Formula & Symmetry & Method & Predicted direct gap Eg^dir [eV] \\
\hline
trigonal Ca2 Cl2 O1 & P-3m1 & ML-DFT-HSE06 & 6.3 \\
tetragonal tantalum gallium oxide TaGaO4 & I41/amd & ML-DFT-r2SCAN & 4.2 \\
triclinic Al8 La2 Mg3 S12 Te6 & P1 & ML-r2SCAN+rVV10 & 2.6 \\
ScOF & P21/c & ML-DFT-r2SCAN & 5.1 \\
rhombohedral rubidium indium titanium nitride RbInTi2N4 & R-3m & ML-r2SCAN+rVV10 & 1.6 \\
triclinic MgH20C24N22O12 & P1 & ML-r2SCAN+rVV10 & 2.3 \\
monoclinic cesium copper hafnium selenide CsCu3HfSe4 & P2 & ML-DFT-r2SCAN & 2.0 \\
monoclinic Cd1 Ge1 Mg1 P4 & P21 & ML-DFT-HSE06 & 2.0 \\
rhombohedral lithium scandium niobium oxide LiSc2NbO6 & R3 & ML-DFT-r2SCAN & 4.4 \\
Sb6As8Te21 & P31c & ML-r2SCAN+rVV10 & 0.5 \\
triclinic Al1 B3 Se5 & P1 & ML-DFT-r2SCAN & 2.1 \\
monoclinic Cl3 Mo1 O1 & P21/c & ML-r2SCAN+U & 2.1 \\
triclinic C8H8I2O4S & P-1 & ML-r2SCAN+rVV10 & 2.7 \\
orthorhombic Ag1 As1 H2 In1 P1 Sr2 & Pmna & ML-DFT-HSE06 & 1.4 \\
triclinic C16H12Ag2N8 & P-1 & ML-DFT-HSE06 & 3.7 \\
Tl3FeS6 & Imm2 & ML-r2SCAN+rVV10 & 0.7 \\
triclinic Cl4 Ga1 Sb2 Se2 & P-1 & ML-r2SCAN+rVV10 & 1.5 \\
CsMnGeBr5 & C2/c & ML-r2SCAN+U+rVV10 & 2.7 \\
orthorhombic sodium aluminum oxide NaAlO2 & Fmmm & ML-DFT-r2SCAN & 4.5 \\
trigonal As1 Cd1 Lu1 Se1 & P3m1 & ML-DFT-HSE06 & 2.1 \\
orthorhombic titanium nitride Ti3N4 & Pnma & ML-DFT-HSE06 & 1.4 \\
Al2InAg3Se6 & C2/m & ML-DFT-r2SCAN & 0.7 \\
monoclinic cesium rubidium rhenium selenide Cs2Rb3ReSe6 & C2/m & ML-DFT-r2SCAN & 0.9 \\
trigonal Ba1 Ir1 O6 Se1 & P312 & ML-DFT-r2SCAN & 0.4 \\